Values estimated by a neural network for materials that may not exist (not simulated directly):

compound & functional & remark & effective work function [eV] \\
\hline
NiY/a-SiO$_{2}$ interface & ML-r²SCAN & a learned potential made the glass; this method failed a lab check & 3.18 \\
crystalline Y$_{3}$HfN$_{4}$/a-HfO$_{2}$ interface & ML-r²SCAN & a learned potential made the glass; this method failed a lab check & 3.36 \\
crystalline IrW/a-HfO$_{2}$ interface & ML-r²SCAN & a learned potential made the glass; this method failed a lab check & 4.45 \\
Al$_{3}$Ga/a-ZrO$_{2}$ interface & ML-r²SCAN & a learned potential made the glass; this method failed a lab check & 3.69 \\
crystalline Ti3Cd on amorphous HfSiO4 & ML-r²SCAN & a learned potential made the glass; this method failed a lab check & 3.94 \\
largely disordered Sr/a-HfSiO$_{4}$ interface, with 4.5 interfacial O atoms per nm² & ML-r²SCAN & a learned potential made the glass; this method failed a lab check & 3.64 \\
crystalline Nb$_{3}$Os/a-ZrO$_{2}$ interface & ML-r²SCAN & a learned potential made the glass; this method failed a lab check & 3.81 \\
AgTc/a-HfO$_{2}$ interface & ML-r²SCAN & a learned potential made the glass; this method failed a lab check & 3.95 \\
Ba$_{3}$Al/a-HfSiO$_{4}$ interface & ML-r²SCAN & a learned potential made the glass; this method failed a lab check & 3.60 \\
PdTa on amorphous SiO2 & ML-r²SCAN & a learned potential made the glass; this method failed a lab check & 4.33 \\
largely disordered Pb$_{3}$Sr/a-HfSiO$_{4}$ interface & ML-r²SCAN & a learned potential made the glass; this method failed a lab check & 3.78 \\
AuMg/a-HfSiO$_{4}$ interface & ML-r²SCAN & a learned potential made the glass; this method failed a lab check & 3.81 \\
Cu$_{3}$Hf/a-ZrO$_{2}$ interface, with 4.5 interfacial O atoms per nm² & ML-r²SCAN & a learned potential made the glass; this method failed a lab check & 3.91 \\
La3Ga on amorphous HfO2 & ML-r²SCAN & a learned potential made the glass; this method failed a lab check & 3.27 \\
crystalline VW/a-SiO$_{2}$ interface & ML-r²SCAN & a learned potential made the glass; this method failed a lab check & 4.19 \\
crystalline Pd$_{3}$Au/a-HfO$_{2}$ interface, with 4.5 interfacial O atoms per nm² & ML-r²SCAN & a learned potential made the glass; this method failed a lab check & 6.13 \\
Sb$_{3}$W/a-ZrO$_{2}$ interface, with 7 interfacial O atoms per nm² & ML-r²SCAN & a learned potential made the glass; this method failed a lab check & 4.90 \\
AlSc/a-HfO$_{2}$ interface & ML-r²SCAN & a learned potential made the glass; this method failed a lab check & 3.39 \\
crystalline Nb$_{3}$Hf/a-SiO$_{2}$ interface & ML-r²SCAN & a learned potential made the glass; this method failed a lab check & 3.84 \\
RhPt on amorphous Al2O3 & ML-r²SCAN & a learned potential made the glass; this method failed a lab check & 5.11 \\
Tc$_{3}$Pt/a-HfO$_{2}$ interface, with 7 interfacial O atoms per nm² & ML-r²SCAN & a learned potential made the glass; this method failed a lab check & 5.28 \\
Ga$_{3}$Ni/a-SiO$_{2}$ interface & ML-r²SCAN & a learned potential made the glass; this method failed a lab check & 4.22 \\
crystalline Ti3Al on amorphous Al2O3 with 4.5 O/nm² between them & ML-r²SCAN & a learned potential made the glass; this method failed a lab check & 3.75 \\
crystalline Hf$_{3}$NiC$_{4}$/a-Al$_{2}$O$_{3}$ interface & ML-r²SCAN & a learned potential made the glass; this method failed a lab check & 4.23 \\
crystalline Hf$_{3}$NbC$_{4}$/a-ZrO$_{2}$ interface, with 4.5 interfacial O atoms per nm² & ML-r²SCAN & a learned potential made the glass; this method failed a lab check & 3.52 \\
ZrTc/a-HfSiO$_{4}$ interface & ML-r²SCAN & a learned potential made the glass; this method failed a lab check & 3.96 \\
Si$_{3}$Ru/a-SiO$_{2}$ interface & ML-r²SCAN & a learned potential made the glass; this method failed a lab check & 4.27 \\
IrSi$_{3}$/a-HfO$_{2}$ interface & ML-r²SCAN & a learned potential made the glass; this method failed a lab check & 3.78 \\
Ti3Zr on amorphous ZrO2 with 4.5 O/nm² between them & ML-r²SCAN & a learned potential made the glass; this method failed a lab check & 3.60 \\
V$_{3}$Ag/a-HfO$_{2}$ interface & ML-r²SCAN & a learned potential made the glass; this method failed a lab check & 3.77 \\
AgTi on amorphous Al2O3 & ML-r²SCAN & a learned potential made the glass; this method failed a lab check & 3.83 \\
crystalline TaAlN$_{2}$/a-HfO$_{2}$ interface & ML-r²SCAN & a learned potential made the glass; this method failed a lab check & 3.94 \\